PtSiSb in Pbca, No. 61, Pt self-interstitial (Pt_{i})
functional: ML-r²SCAN with HSE06 band edges
remark: further charges may be stable
(0/−) acceptor level above the valence band: 0.3 eV

a-HfO2 covered by Mo3Si, with 7 O/nm² at the interface
functional: ML-r²SCAN
remark: a learned potential made the glass
unrelaxed interfacial separation energy per unit area: 2.8 J m⁻²